Machine-learning estimates, not calculations

surrogate HSE06 gives a complex of substitutional aluminum on the carbon sublattice and a Mn_i interstitial in C (space group Fd-3m) (remark: shallow levels aren't counted) a thermodynamic charge transition level (+2/+1) from the valence band of 0.13 eV.
ML-predicted HSE06 predicts that a nearest-neighbor pair of a hydrogen interstitial and tellurium in place of one oxygen atom in β-Ga2O3 (remark: shallow levels aren't counted) has a +3/+1 charge-state transition energy above the VBM of 1.31 eV.
ML-estimated HSE06 gives the Cd_Si substitutional defect and N on the O sublattice on neighbouring sites in α-quartz SiO2 (remark: shallow levels aren't counted) a thermodynamic +2/+1 level above the valence band of 1.1 eV.
ML-predicted r2SCAN gives Mn(Ti) diffusing via V(Ti) with charge -1 in rutile TiO2 a migration barrier of 1.95 eV.
ML-predicted HSE06 gives a single Mg atom replacing Y paired with Cl on the O sublattice at nearest-neighbour distance in cubic Y2O3 (space group Ia-3) a complex binding energy, Cl_O(0) + Mg_Y(-1) → Cl_O–Mg_Y(-1) of 0.91 eV.
estimated HSE06 gives Ba on Al's site next to Y on Al's site in θ-Al2O3 (space group C2/m) a binding energy (positive if they attract) (Fermi level at the valence band's top) of 0.22 eV.
estimated HSE06 predicts that a single Zn atom replacing B paired with the C_N substitutional defect at nearest-neighbour distance in cubic BN has a binding energy (positive if they attract) (between neutral defects) of 1.08 eV.
ML-HSE06 predicts that a nearest-neighbor pair of a missing Zr atom and Al in place of one Zr atom in Hf0.5Zr0.5O2 in hafnia's polar orthorhombic form, with Hf and Zr in alternate (001) planes (remark: shallow levels aren't counted) has a ε(-1/-3) above the valence band maximum of 1.84 eV.